Estimated by a model fitted to DFT

ML-HSE06 run on 4H-SiC, (B_C + Ni_i) complex (remark: shallow levels aren't counted) finished: E(0/+) - E_VBM = 0.95 eV
ML-predicted HSE06 run on β-Ga2O3 [C2/m, No. 12], (La_Ga + Cr_i) complex (remark: shallow levels aren't counted) finished: E(0/+) - E_VBM = 3.72 eV
ML-estimated HSE06 run on HfZrO4 [Pc, No. 7], (Se_O + Si_Hf) complex, alloy in an ordered configuration (remark: shallow levels aren't counted) finished: E(0/2+) - E_VBM = 2 eV
ML-estimated HSE06 run on HfO2 [Pca21, No. 29], (As_Hf + Mg_Hf) complex (remark: shallow levels aren't counted) finished: E(−/+) - E_VBM = 1.25 eV